Estimates for ideal, clean interfaces

ML-predicted r2SCAN+rVV10 run on Pnma SrNbO3(101) on P-1 HfZrO4(001) [baddeleyite (001)] (remark: this method failed a lab check: work of separation) finished: work of separation (WoS) = 1.56 J/m2
ML-predicted r2SCAN+rVV10 run on Co2MnGe(110) (Fm-3m) deposited on WC(10-10) (P-6m2) finished: work of separation (WoS) = 4.27 J/m2
ML-predicted r2SCAN+rVV10 run on TlAlF4(001) (P4/mmm) deposited on Ag2BaSnSe4(001) (I222) finished: work of separation (WoS) = 0.33 J/m2
ML-predicted r2SCAN+rVV10 run on YF3(001) covered by Rh(111) (remark: this method failed a lab check: a work of adhesion's change between two substrates) finished: interfacial cleavage energy = 0.78 J/m2